To the reader: each result here is what a machine-learned model estimates the named functional would give, not a calculation or measurement. Some random noise has been added.

In the case of one Nb atom in an interstitial position at the Si(110) face beneath a layer of Os (remark: an idealized interface), the minimum segregation energy (interface minus semiconductor interior, at the most favourable site) from surrogate r2SCAN is -2.1 eV.
Q: What is the surrogate r2SCAN segregation energy per atom (most stable interface position minus a position inside the semiconductor) for an interface between Er5Si3 and SiGe(001) containing a substitutional S atom (remark: an idealized interface)? A: -5.3 eV.
With exchange and correlation described by surrogate r2SCAN, the segregation energy (final minus initial energy as the dopant leaves the semiconductor interior for the best interface site) for S on a host lattice site sitting between the Ir film and the Ge(001) surface (remark: an idealized interface) is about -2.2 eV.
Modelling an interface between YSb and Si(001) containing As on a host lattice site (remark: an idealized interface) with surrogate r2SCAN, one finds that the segregation energy (final minus initial energy as the dopant leaves the semiconductor interior for the best interface site) is -1.2 eV.
Going by surrogate r2SCAN, the interfacial segregation energy (energy at the preferred interface site, taking the semiconductor interior as zero) for the C interstitial at the junction of BaSi6 and Si(001) (remark: an idealized interface) should be -2.60 eV.
Result for an interface between Lu5Si3 and Ge(001) containing the O_i defect (remark: an idealized interface), surrogate r2SCAN level, interface segregation energy (referenced to the dopant inside the semiconductor, negative if the best interface site attracts it): -4.0 eV.
The short answer is that the surrogate r2SCAN segregation energy per atom (most stable interface position minus a position inside the semiconductor) for interstitial Zr at the W (bcc)/Ge(111) interface (remark: an idealized interface) is -3.13 eV.
When one Ni atom in an interstitial position at the interface between ZrW2 (relaxed from COD 1540828) and Si(110) (remark: an idealized interface) is treated with surrogate r2SCAN, the segregation energy per atom (most stable interface position minus a position inside the semiconductor) is -2.1 eV.
Result for Sb substituting for Ge at the interface of Ge(110) with an overlayer of Y3Si5 (remark: an idealized interface), surrogate r2SCAN level, segregation energy (minimum dopant energy over interface sites minus its energy within the semiconductor): about -1.39 eV.
The surrogate r2SCAN segregation energy (dopant energy at the best interface site minus that inside the semiconductor) for Ga substituting for Si at the plane of contact between WGe2 and Si(001) (remark: an idealized interface) is about -1.04 eV.
[surrogate r2SCAN] The bulk-to-interface transfer energy (dopant energy at the best interface site minus that in the semiconductor) for one Te atom in place of a host Si atom at the junction of TiAl and Si(110) (remark: an idealized interface) is -2.77 eV.
Property: segregation energy per dopant atom; system: an interface between Hf4CuSi4 and Si(001) containing the Ti_i defect (remark: an idealized interface); surrogate r2SCAN value: about -2.4 eV.
Surrogate r2SCAN | the Zn interstitial at the buried interface of Zr-covered Si(111) (remark: an idealized interface) | best-site segregation energy (interface minus semiconductor interior) | -1.76 eV
For a system consisting of an interstitial Fe atom at the buried interface of amorphous Ta0.6Si0.4O2.3-covered Si(001) (remark: an idealized interface; a learned potential made the glass), the surrogate r2SCAN dopant segregation energy (best interface site relative to the semiconductor interior, negative if the interface is preferred) is -0.1 eV.
For the interface segregation energy (referenced to the dopant inside the semiconductor, negative if the best interface site attracts it) for a single Au interstitial at the buried interface of Pt-covered Ge(001) (remark: an idealized interface), the surrogate r2SCAN value is -2.5 eV.
For an interstitial Li atom at an interface site in the Pd2Ge (Fe2P type)/Ge(111) stack (remark: an idealized interface), surrogate r2SCAN gives the solute segregation energy (energy with the dopant at its preferred interface site less that with it in the semiconductor) as -1.1 eV.
Surrogate r2SCAN | substitutional Te on the Si site placed at the Rh2Sb-on-Si(110) interface (remark: an idealized interface) | energy of segregation (dopant at the optimal interface site minus dopant in the semiconductor) | -1.4 eV
